These calculated values have been blurred a little, so none is exact

[approximate HSE06] polar orthorhombic HfO2, complex of Si substituting for Hf and a H interstitial: neutral complex dissociation energy = 1.28 eV